{"formula": "amorphous SiO₂–HfO₂ dielectric stack incorporating a layer of Lu–Ta–O with cation fractions of 50% Lu and 50% Ta", "xc": "ML-DFT-r2SCAN", "remark": "a learned potential made the glass; this method failed a lab check; the HfO2 is largely crystalline", "V_th shift [V]": -0.075}
{"formula": "amorphous SiO₂–HfO₂ dielectric stack incorporating a layer of Tb–V–O with cation fractions of 75% Tb and 25% V", "xc": "ML-DFT-r2SCAN", "remark": "a learned potential made the glass; this method failed a lab check; the HfO2 is largely crystalline", "V_th shift [V]": -0.314}
{"formula": "amorphous SiO₂–HfO₂ dielectric stack incorporating a layer of Nd–Al–O with cation fractions of 75% Nd and 25% Al", "xc": "ML-DFT-r2SCAN", "remark": "a learned potential made the glass; this method failed a lab check; the HfO2 is largely crystalline", "V_th shift [V]": -0.455}
{"formula": "amorphous SiO₂–HfO₂ dielectric stack incorporating a layer of Ti–Sc–O with cation fractions of 50% Ti and 50% Sc", "xc": "ML-DFT-r2SCAN", "remark": "a learned potential made the glass; this method failed a lab check; the HfO2 is largely crystalline", "V_th shift [V]": -0.069}
{"formula": "amorphous SiO2/HfO2 with an oxide layer of 75% Ag and 25% Li", "xc": "ML-DFT-r2SCAN", "remark": "a learned potential made the glass; this method failed a lab check; the HfO2 is largely crystalline", "V_th shift [V]": -0.979}
{"formula": "amorphous SiO₂–HfO₂ dielectric stack incorporating a layer of Yb–V–O with cation fractions of 75% Yb and 25% V", "xc": "ML-DFT-r2SCAN", "remark": "a learned potential made the glass; this method failed a lab check; the HfO2 is largely crystalline", "V_th shift [V]": -0.156}
{"formula": "amorphous SiO₂–HfO₂ dielectric stack incorporating a layer of Sr–Ho–O with cation fractions of 75% Sr and 25% Ho", "xc": "ML-DFT-r2SCAN", "remark": "a learned potential made the glass; this method failed a lab check; the HfO2 is largely crystalline", "V_th shift [V]": -0.992}
{"formula": "amorphous SiO2/HfO2 with an oxide layer of 75% Yb and 25% Ca", "xc": "ML-DFT-r2SCAN", "remark": "a learned potential made the glass; this method failed a lab check; the HfO2 is largely crystalline", "V_th shift [V]": -0.439}
{"formula": "amorphous SiO₂–HfO₂ dielectric stack incorporating a layer of Ca–P–O with cation fractions of 75% Ca and 25% P", "xc": "ML-DFT-r2SCAN", "remark": "a learned potential made the glass; this method failed a lab check; the HfO2 is largely crystalline", "V_th shift [V]": -0.708}
{"formula": "amorphous SiO₂–HfO₂ dielectric stack incorporating a layer of Na–V–O with cation fractions of 50% Na and 50% V", "xc": "ML-DFT-r2SCAN", "remark": "a learned potential made the glass; this method failed a lab check; the HfO2 is largely crystalline", "V_th shift [V]": -1.096}
{"formula": "amorphous SiO2/HfO2 with an oxide layer of 75% Mo and 25% Ca", "xc": "ML-DFT-r2SCAN", "remark": "a learned potential made the glass; this method failed a lab check; the HfO2 is largely crystalline", "V_th shift [V]": -0.419}
{"formula": "amorphous SiO₂–HfO₂ dielectric stack incorporating a layer of Sc–Eu–O with cation fractions of 75% Sc and 25% Eu", "xc": "ML-DFT-r2SCAN", "remark": "a learned potential made the glass; this method failed a lab check; the HfO2 is largely crystalline", "V_th shift [V]": -0.186}
{"formula": "a-SiO₂/a-HfO₂ (oxide layer: 50% Ag + 50% La, 3.6×10¹⁴ cations/cm²)", "xc": "ML-DFT-r2SCAN", "remark": "a learned potential made the glass; this method failed a lab check; the HfO2 is largely crystalline", "V_th shift [V]": -0.872}
{"formula": "a-SiO₂/a-HfO₂ (oxide layer: 50% Li + 50% Sc, 3.6×10¹⁴ cations/cm²)", "xc": "ML-DFT-r2SCAN", "remark": "a learned potential made the glass; this method failed a lab check; the HfO2 is largely crystalline", "V_th shift [V]": -0.590}
{"formula": "amorphous SiO2/HfO2 with an oxide layer of 75% Sc and 25% La", "xc": "ML-DFT-r2SCAN", "remark": "a learned potential made the glass; this method failed a lab check; the HfO2 is largely crystalline", "V_th shift [V]": -0.282}
{"formula": "amorphous SiO2/HfO2 with an oxide layer of 50% Ca and 50% Ge", "xc": "ML-DFT-r2SCAN", "remark": "a learned potential made the glass; this method failed a lab check; the HfO2 is largely crystalline", "V_th shift [V]": -0.467}
{"formula": "amorphous SiO₂–HfO₂ dielectric stack incorporating a layer of Ba–Sc–O with cation fractions of 75% Ba and 25% Sc", "xc": "ML-DFT-r2SCAN", "remark": "a learned potential made the glass; this method failed a lab check; the HfO2 is largely crystalline", "V_th shift [V]": -1.135}
{"formula": "amorphous SiO2/HfO2 with an oxide layer of 50% Al and 50% Te", "xc": "ML-DFT-r2SCAN", "remark": "a learned potential made the glass; this method failed a lab check; the HfO2 is largely crystalline", "V_th shift [V]": -0.374}
{"formula": "amorphous SiO2/HfO2 with an oxide layer of 50% La and 50% Tm", "xc": "ML-DFT-r2SCAN", "remark": "a learned potential made the glass; this method failed a lab check; the HfO2 is largely crystalline", "V_th shift [V]": -0.456}
{"formula": "amorphous SiO₂–HfO₂ dielectric stack incorporating a layer of Gd–Sm–O with cation fractions of 75% Gd and 25% Sm", "xc": "ML-DFT-r2SCAN", "remark": "a learned potential made the glass; this method failed a lab check; the HfO2 is largely crystalline", "V_th shift [V]": -0.461}
{"formula": "amorphous SiO₂–HfO₂ dielectric stack incorporating a layer of Mg–Sr–O with cation fractions of 50% Mg and 50% Sr", "xc": "ML-DFT-r2SCAN", "remark": "a learned potential made the glass; this method failed a lab check; the HfO2 is largely crystalline", "V_th shift [V]": -0.820}
{"formula": "amorphous SiO2/HfO2 with an oxide layer of 75% Lu and 25% Nd", "xc": "ML-DFT-r2SCAN", "remark": "a learned potential made the glass; this method failed a lab check; the HfO2 is largely crystalline", "V_th shift [V]": -0.326}
{"formula": "amorphous SiO2/HfO2 with an oxide layer of 50% Be and 50% In", "xc": "ML-DFT-r2SCAN", "remark": "a learned potential made the glass; this method failed a lab check; the HfO2 is largely crystalline", "V_th shift [V]": -0.038}
{"formula": "amorphous SiO₂–HfO₂ dielectric stack incorporating a layer of Lu–La–O with cation fractions of 50% Lu and 50% La", "xc": "ML-DFT-r2SCAN", "remark": "a learned potential made the glass; this method failed a lab check; the HfO2 is largely crystalline", "V_th shift [V]": -0.449}
{"formula": "amorphous SiO₂–HfO₂ dielectric stack incorporating a layer of Tb–Sc–O with cation fractions of 75% Tb and 25% Sc", "xc": "ML-DFT-r2SCAN", "remark": "a learned potential made the glass; this method failed a lab check; the HfO2 is largely crystalline", "V_th shift [V]": -0.359}
{"formula": "amorphous SiO2/HfO2 with an oxide layer of Sm, at 3.6×10¹⁴ cations/cm²", "xc": "ML-DFT-r2SCAN", "remark": "a learned potential made the glass; this method failed a lab check; the HfO2 is largely crystalline", "V_th shift [V]": -0.492}
{"formula": "amorphous SiO2/HfO2 with an oxide layer of 50% Lu and 50% Zr", "xc": "ML-DFT-r2SCAN", "remark": "a learned potential made the glass; this method failed a lab check; the HfO2 is largely crystalline", "V_th shift [V]": -0.143}
{"formula": "a-SiO₂/a-HfO₂ (oxide layer: 50% Li + 50% La, 10.9×10¹⁴ cations/cm²)", "xc": "ML-DFT-r2SCAN", "remark": "a learned potential made the glass; this method failed a lab check; the HfO2 is largely crystalline", "V_th shift [V]": -0.775}
{"formula": "SiO₂/HfO₂ (amorphous, dipole layer: Sr oxide)", "xc": "ML-DFT-r2SCAN", "remark": "a learned potential made the glass; this method failed a lab check; the HfO2 is largely crystalline", "V_th shift [V]": -1.148}
{"formula": "amorphous SiO2/HfO2 with an oxide layer of 50% Ga and 50% La", "xc": "ML-DFT-r2SCAN", "remark": "a learned potential made the glass; this method failed a lab check; the HfO2 is largely crystalline", "V_th shift [V]": -0.357}
{"formula": "amorphous SiO₂–HfO₂ dielectric stack incorporating a layer of W–Tl–O with cation fractions of 50% W and 50% Tl", "xc": "ML-DFT-r2SCAN", "remark": "a learned potential made the glass; this method failed a lab check; the HfO2 is largely crystalline", "V_th shift [V]": -0.735}
{"formula": "amorphous SiO₂–HfO₂ dielectric stack incorporating a layer of Sc–Ba–O with cation fractions of 75% Sc and 25% Ba", "xc": "ML-DFT-r2SCAN", "remark": "a learned potential made the glass; this method failed a lab check; the HfO2 is largely crystalline", "V_th shift [V]": -0.560}